Approximate values from a learned model for materials that may not exist (not simulated directly):

Crystal, Symmetry, Functional, Predicted energy gap [eV]
Hf4CCo, R-3m, ML-DFT (r2SCAN), 0.00
Gd2 Ni1 O14 S2 Se2, "P-1, No. 2", ML-r²SCAN+U, 4.03
CoPdSb6, Pmmn, ML-DFT (r2SCAN), 0.00
Ba1 Fe1 O6 Sr1 W1, "C2, No. 5", ML-r²SCAN+U, 1.73
Al1 Au1 Cu3 La2 Zn3, "Cmme, No. 67", ML-DFT (r2SCAN), 0.00
titanium vanadium silicide (TiVSi), "I4/mmm, No. 139", ML-DFT (r2SCAN), 0.00
rubidium silver lead fluoride (Rb₃Ag₂PbF₉), "P-3m1, No. 164", ML-DFT (r2SCAN), 0.00
Cl1 K2 O3 Rb1, "I4cm, No. 108", ML-DFT (r2SCAN), 1.15